Surrogate-model predictions

Within ML-r²SCAN+rVV10, a TaC(100) [Fm-3m]/MgAu(100) [Pm-3m] stack is found to have an ideal work of separation of 2.78 J/m^2.

Within ML-r²SCAN+rVV10, a BaMoO3(100) [Pm-3m]/AgCuS(010) [Cmcm] stack (remark: this method failed a lab check: work of separation) is found to have an ideal work of separation of 0.99 J/m^2.

Within ML-r²SCAN+rVV10, an YSb(100) [Fm-3m]/CuGaS2(110) [I-42d] stack (remark: this method failed a lab check: work of separation) is found to have an ideal work of separation of 0.71 J/m^2.

a MnO2(110) [P42/mnm]/LiZnP(110) [F-43m] stack was studied in ML-r²SCAN+rVV10, where its ideal work of separation equals 1.39 J/m^2.

a La2BiO2(103) [I4/mmm]/NdSe2(10-2) [P21/c] stack was studied in ML-r²SCAN+rVV10 (remark: this method failed a lab check: work of separation), where its ideal work of separation equals 1.29 J/m^2.

a HfW2(100) [Fd-3m]/Ir2P(100) [Fm-3m] stack was studied in ML-r²SCAN+rVV10, where its ideal work of separation equals 6.47 J/m^2.

a Mg(10-11) [P63/mmc]/Pd2Ge(11-21) [P-62m] stack was studied in ML-r²SCAN+rVV10, where its ideal work of separation equals 2.32 J/m^2.

Within ML-r²SCAN+rVV10, Fm-3m ThO2(110) on Fm-3m Na2O(110) is found to have an ideal work of separation of 2.01 J/m^2.